README: all listed values are machine-learned estimates of what the stated method would give and should not be cited as calculations or measurements. Some random noise has been added.

If you need the work of separation (relaxed separated slabs minus the joined interface, per unit area, with the impurity on its preferred side) for Pt(001) bonded to NaTaO3(120) (orthorhombic perovskite structure) with Cl impurities at 6.8e14 cm⁻² in between (remark: not checked against measurements), ML-r2SCAN gives about 0.06 J/m².
The ML-r2SCAN bulk-to-interface segregation energy for the Hf_i defect located at the Si(110)/Hf5Ge3 boundary (remark: an idealized interface) is about -3.6 eV.
At the ML-r2SCAN level, the segregation energy (minimum dopant energy over interface sites minus its energy within the semiconductor) for an interstitial Sc atom at the interface of RuO2 on Si(001) (remark: an idealized interface) is -3.9 eV.
Estimated film-substrate work of separation (including relaxation, with the impurity remaining on the surface where it is more stable) for the Rh(001)-on-bixbyite-type Sc2O3(110) interface carrying 1.3e15 H atoms per square centimetre (remark: this method failed a lab check: a work of adhesion's change between two substrates) (ML-r2SCAN+rVV10): about 1.1 J/m2.
Checked the ML-r2SCAN work of adhesion (energy per area to part the interface into relaxed surfaces, leaving the impurity where the energy is lower) for the Ta(110)/β-gallia-type Al2O3(100) stack with F at 4.6 atoms per nm² between the layers (remark: not checked against measurements) and got 0.0 J/m².
Based on ML-HSE06, the interstitial binding energy (relative to the existing neutral cluster and a distant neutral interstitial, positive if bound) for an interstitial Cu atom bound to the vacancy-dopant cluster Mg3V in germanium is estimated at 2.1 eV.
Modelling an interstitial N atom immediately neighbouring C occupying one F site in CaF2 with ML-HSE06, one finds that the defect-pair binding energy (all species neutral, positive for attraction) is about 7.8 eV.
The ML-HSE06 result for the pair binding energy of Si containing Ti on the Si sublattice and interstitial Al as nearest neighbours (remark: all defects neutral) is about 2.03 eV.
If ML-r2SCAN+rVV10 is used for spinel-type ZnGa2O4(001) covered first with 5.8 atoms of H per square nanometre and then with Rh(001) (remark: this method failed a lab check: a work of adhesion's change between two substrates), the resulting film-substrate work of separation (including relaxation, with the impurity remaining on the surface where it is more stable) is about 1.2 J/m2.
Using ML-HSE06, we find that the pair binding energy (neutral charge states, negative if unbound) for substitutional Au immediately neighbouring the W interstitial in Si (Fd-3m) is 1.32 eV.
The segregation energy (final minus initial energy as the dopant leaves the semiconductor interior for the best interface site) for H at an interstitial site at the buried interface of Pt7Cu-covered SiGe(110) (remark: an idealized interface), according to ML-r2SCAN, is about -1.8 eV.
